None of the values below was calculated or measured; each is a machine-learned estimate of what the named method would yield. Some random noise has been added.

Within the ML-HSE06 hybrid DFT approximation, the trap binding energy (last interstitial only, all species neutral, positive if trapped) for the B_i defect held at the Te3V complex in diamond cubic Si takes the value 1.9 eV.
The predicted pair binding energy (neutral pair from neutral constituents, energy released on pairing) for substitutional F paired with interstitial O (F_Ge–O_i) in α-Ge, using ML-HSE06 hybrid DFT, is 1.9 eV.
Modelling a dopant-vacancy complex of composition SeAlV in diamond cubic Si (Fd-3m) (remark: all defects neutral) with ML-HSE06 hybrid DFT, one finds that the cumulative binding energy is about 4.3 eV.
Within ML-HSE06 hybrid DFT, the pair binding energy for neutral defects (positive = bound) for a pair made of Ag at an interstitial site and a substitutional Ba dopant in Ge comes to about 2.3 eV.
The E_bind for neutral defects (positive if bound) for the F–Sc complex (F_i–Sc_Si) in elemental silicon, according to ML-HSE06 hybrid DFT, is 1.8 eV.
When the complex formed when an interstitial H atom joins a vacancy with two Al on neighbouring lattice sites in germanium (remark: all defects neutral) is treated with ML-HSE06 hybrid DFT, the binding energy of the added interstitial is 2.2 eV.
If you need the E_b (neutral defects, energy released on pairing) for the selenium-carbon pair (Se_Ge–C_i) in Ge, ML-HSE06 hybrid DFT gives 1.4 eV.
We report the ML-HSE06 hybrid DFT complex binding energy (neutral defects, positive means attraction) for the V(Ge)–Y(Si) pair in zinc blende Si0.5Ge0.5 (F-43m, No. 216, ordered alloy) as 3.4 eV.
